A fitted model's guesses for materials that may not exist:

When Ti3Co12PtSe2O29 (space group P2) is calculated with ML-HSE06, the electronic part of the relative permittivity (εel) is 5.63.
We ran ML-r²SCAN+rVV10 with HSE06 band edges on Pd(111) on Li2O(110) (antifluorite structure) and found that its Ec − EF at the interface is 4.14 eV.
When an amorphous SiO2–HfO2 dielectric stack incorporating a layer of Ti–Tm–O with cation fractions of 75% Ti and 25% Tm is calculated with ML-r2SCAN (remark: a learned potential made the glass; this method failed a lab check; the HfO2 is largely crystalline), the ΔVt is -0.074 V.
When a (201)-oriented NdMoO4Cl surface (space group Pbam) is calculated with ML-r2SCAN (remark: 4f levels left out), the ionization potential is 7.64 eV.